According to ML-r2SCAN meta-GGA, a neutral missing Gd atom in gadolinium aluminum garnet (Gd3Al5O12) (Gd-rich) has an E_form of 14.89 eV.
At the ML-r2SCAN meta-GGA level, Cu3Au-type Sc3In shows a ΔH_f of -0.35 eV atom⁻¹.
According to ML-r2SCAN meta-GGA, ScCu/Cd2SeTe(001) has a γ_int of -1.02 J m-2.
At the ML-RPBE level, the (0001) InZrCu2As3 surface (R3m) shows a CO adsorption energy (RPBE) of -0.36 eV.
At the ML-r²SCANh level, Y7Cu16PaTe32 (C2) shows a ΔH_f of -0.68 eV atom⁻¹.
According to ML-r²SCAN, quasi-harmonic to first order, AlVO4 (C2/m) has a direction-averaged linear expansion coefficient α_L(300 K) computed with the r2SCAN functional of 5.6 ppm/K.
At the ML-evGW0 level, CaCd4Te5 (R3m) shows an estimated VBM–CBM gap of 2.23 eV.
At the ML-r²SCAN+rVV10 level, KCd2AlO4 (I-42m) shows an estimated VBM–CBM gap of 1.71 eV.
According to ML-r²SCAN+U, SrLaCoO4 (Cm) has a m_h* of 1.66 m0.
At the ML-r2SCAN meta-GGA level, the (0001) surface of La2Gd2CuRh (P63/mmc) shows a work function of 2.82 eV.
According to ML-r2SCAN meta-GGA, the (10-12) Zr10In3Bi3 surface (P-62m) has a work function of 3.93 eV.
According to ML-RPBE, the (101) Y2Pt3P surface (Fmmm) has a CO adsorption energy (RPBE) of -1.25 eV.
According to ML-r2SCAN meta-GGA, Tl3Nb on amorphous SiO2 (remark: a learned potential made the glass) has an ideal work of separation with unrelaxed surfaces of 0.09 J m-2.
According to ML-r²SCAN+rVV10 with HSE06 band edges, a substitutional S impurity at the N site in PNF2 (Cmc21) (remark: further charges may be stable) has a (+/0) defect level above the top of the valence band of 3.47 eV.
According to ML-r2SCAN meta-GGA, amorphous SiO2/HfO2 with an oxide layer of 75% Sn and 25% Ho (remark: a learned potential made the glass; this method failed a lab check; the HfO2 is largely crystalline) has a threshold voltage shift of -0.090 V.
At the ML-r2SCAN meta-GGA level, one phosphorus and one silver atom with their lattice sites swapped in silver hexathiohypodiphosphate (Ag2PS3) (P21/c) (charge: 0) shows a formation energy of a close antisite pair of 2.75 eV.